compound  space group  functional  electron band mass [m_0]
Na2CaP2S6·8H2O  C2/c  ML-r2SCAN+rVV10  0.94
K2NaInBr4  #10  ML-r2SCAN+rVV10  0.58
ZnSbCl7  #70  ML-r2SCAN+rVV10  1.39
Li5GaS4  P21/m  ML-r2SCAN+D4, without spin-orbit coupling, over all directions  0.57
In3Os2Br9  #176  ML-r2SCAN+U+rVV10  3.8
F2Sb3  P1  ML-r2SCAN  0.44
PrAl3C3  #187  ML-r2SCAN  0.34
TlAuCl2  #166  ML-r2SCAN+rVV10  0.57
Li2CaNb2O7  #62  ML-r2SCAN  0.73
RbNa2YCl6  R3  ML-r2SCAN+rVV10  9.5
Na3ZrF7  #8  ML-r2SCAN  5.2
BaSrMgWO6  #216  ML-r2SCAN  1.21
Ca5Mn2O8  #71  ML-r2SCAN+U  1.20
Rb4Sc2Te2Se3  R-3  ML-r2SCAN+rVV10  2.46
Bi4TaO8Cl  #123  ML-r2SCAN  0.32
KLaSiSe4  #117  ML-r2SCAN+rVV10  0.83
KErS2  #166  ML-r2SCAN+rVV10  0.53
InHfNbO6  Pm  ML-r2SCAN  1.29
Lu3Gd13O24  #5  ML-r2SCAN  0.59
Ca2Ge5N8  #4  ML-r2SCAN  0.30
ordered Y2Mg0.25Cd0.75SiO6  #10  ML-r2SCAN  0.57
NaFe2GaSe4  I-42m  ML-r2SCAN  2.66
PbHf3O8  #115  ML-r2SCAN  0.59
ordered FrRbBa0.5Sr0.5S2  #1  ML-r2SCAN+rVV10  0.38
YbZnNiF6  P-31c  ML-r2SCAN+U  0.65
NaLiHfF6  #163  ML-r2SCAN  2.9
K2Na2SnO4  #61  ML-r2SCAN  0.45
Ag3AsS3  #14  ML-r2SCAN  0.90
RbP3O8  Pc  ML-r2SCAN  0.58
Ac4S2Se3F2  #164  ML-r2SCAN  0.65
Ta2O3  #167  ML-r2SCAN  1.86
Ca3TeO6  #148  ML-r2SCAN  0.57